Hf12Ti3Si10C5 [I4/m] / ML-PBEsol / modulus of rigidity (G) 110 GPa
CaZn4Ge3 [P4/mmm] / ML-r²SCAN / bulk modulus K 69 GPa
monolayer SnO on CuZn(110) / ML-r²SCAN+rVV10 / energy per unit area to separate the interface into unrelaxed slabs 0.9 J m-2
BrCu<sub>7</sub>I<sub>7</sub>In [P4<sub>2</sub>/ncm] / ML-r²SCANh / formation energy per atom -0.3 eV/atom
In<sub>3</sub>Pd<sub>4</sub> [Cmcm], (011) slab / ML-r²SCAN / γ<sub>surf</sub> 1.1 J m-2
Sc3ZnN [Imma], (100) surface / ML-r²SCAN / γ<sub>surf</sub> 1.7 J m-2
AlFeO<sub>8</sub>TaV [P3m1], at 300 K / ML-r²SCAN / k<sub>L</sub> (no isotope scattering) 6 W/mK
KBa3HfScTe7 [Imm2], neutral Hf vacancy, Hf-rich / ML-r²SCAN+rVV10 / ΔE<sub>f</sub> 5.2 eV
InSb [F-43m], point defect Ti<sub>Sb</sub> / ML-r²SCAN+rVV10 with HSE06 band edges (remark: further charges may be stable) / (0/+) charge transition level above the VBM 0.0 eV
Se<sub>2</sub>SrZn [I-42d] / ML-r²SCAN / hole eff. mass 0.7 m0
Ga2AsP [P-4m2], Mg on Ga's site / ML-r²SCAN with HSE06 band edges (remark: further charges may be stable) / acceptor ionization energy (-/0) 0.0 eV
Heusler MnRu<sub>2</sub>Sn / ML-r²SCAN / α<sub>V</sub>/3 at room temperature 9 10⁻⁶/K
Ga<sub>0.875</sub>In<sub>0.125</sub>Sb/Ga<sub>0.6875</sub>In<sub>0.3125</sub>Sb heterostructure, coherently strained to (110)-oriented AlAs<sub>0.0625</sub>Sb<sub>0.9375</sub> / ML-HSE06+SOC (remark: this method failed a lab check) / conduction band step from In<sub>0.125</sub>Ga<sub>0.875</sub>Sb to In<sub>0.3125</sub>Ga<sub>0.6875</sub>Sb 0.0 eV
Ca<sub>3</sub>MnO<sub>9</sub>Sb<sub>2</sub> [P-3m1] / ML-r²SCAN+U / modulus of rigidity (G) 78 GPa
CdF<sub>4</sub>Rb<sub>2</sub> [I4/mmm], (101) slab, from the bulk band edges / ML-HSE06 / ionization energy 7.0 eV
Ag<sub>2</sub>K<sub>2</sub>Te<sub>4</sub>Zr [C222] / ML-r²SCAN+rVV10 / electron effective mass m* 0.7 m0
wurtz-stannite Cu<sub>2</sub>HgSe<sub>4</sub>Si, point defect La<sub>Hg</sub> / ML-DD-RSH-CAM (remark: further charges may be stable) / (0/+) charge transition level above the VBM 1.4 eV
Fm-3m RbCl(110) on P21/m V2O5(001) / ML-r²SCAN+rVV10 with HSE06 band edges / valence band step from V<sub>2</sub>O<sub>5</sub> to RbCl 1.8 eV
β-Ga<sub>1.5</sub>Al<sub>0.5</sub>O<sub>3</sub>/β-Ga<sub>0.75</sub>Al<sub>1.25</sub>O<sub>3</sub> heterostructure, coherently strained to (001)-oriented β-Al<sub>0.75</sub>In<sub>0.5</sub>Ga<sub>0.75</sub>O<sub>3</sub> / an ML model of a dielectric-dependent hybrid+SOC (remark: this method failed a lab check) / valence band step from β-Al<sub>1.25</sub>Ga<sub>0.75</sub>O<sub>3</sub> to β-Al<sub>0.5</sub>Ga<sub>1.5</sub>O<sub>3</sub> 0.2 eV
Al<sub>2</sub>Fr<sub>2</sub>O<sub>7</sub>Sb<sub>2</sub> [P-3m1], Fr–Al exchange defect, charge: 0 / ML-r²SCAN / energy required to interchange two atoms on nearby lattice sites 5.4 eV
Bi<sub>4</sub>GaInK<sub>6</sub>O<sub>27</sub>P<sub>6</sub> [P2<sub>1</sub>/c] / ML-r²SCAN / ε<sub>∞</sub> (r2SCAN) 3.2
AgLuP<sub>2</sub>S<sub>6</sub> [P-1] / ML-r²SCAN+rVV10 / hole eff. mass 1.8 m0
Ca<sub>2</sub>OS [Cm] / ML-r²SCAN / modulus of rigidity (G) 34 GPa
B<sub>5</sub>NaSr [Pnma] / ML-HSEsol (remark: without LO-TO splitting) / highest-frequency Γ mode without LO–TO splitting 1215 cm⁻¹